Predictions of a model fitted to DFT for known or invented materials (not calculations):

ZnSe0.375Te0.625–In0.1875Al0.8125As heterointerface on a (001) InP substrate by ML-HSE06 + SOC (remark: this method failed a lab check) → CBO (In0.1875Al0.8125As relative to ZnSe0.375Te0.625) -0.12 eV
amorphous Fe0.57P0.29Si0.14 by ML-r²SCAN (remark: a learned potential made the glass) → density 6.27 g/cc
Ni4Au4Cl15F5 (Cm) by ML-r2SCAN+U → m_h* 4.4 m0
Ru4Ni13 (C2/m), vacancy-mediated nickel self-diffusion, path: the easiest by ML-r2SCAN on a learned potential's paths → migration energy 1.20 eV
Sr2Rh6Si (R-3m) by ML-r²SCAN → ω_p 3.22 eV
Th3ZrO8 (Pm-3m), (211) facet, from the bulk band edges by ML-r²SCAN → ionization potential (IP) 5.92 eV
Ra2Pu3O9 (I23), neutral V_{O}, μ_O at the O-rich limit by ML-r²SCAN → ΔE_f 3.28 eV
amorphous Te0.4Ge0.35Se0.25 by ML-r2SCAN+rVV10 (remark: a learned potential made the glass) → E-modulus 20.8 GPa